# Predictions of a model fitted to DFT (not first-principles results)

When tetragonal BeZnSi₂As₄ (space group I4̄) is calculated with ML-HSE06, the electronic permittivity is 9.9.

We ran ML-HSE06 on monoclinic Sc(SO₄)(OH) (space group P2₁/c) and found that its electronic permittivity is 2.81.